Estimates, from a fitted model

In the case of Rb2AgLaBr6, the room-temperature ML-estimated elastic constant C11 is 39.7 GPa.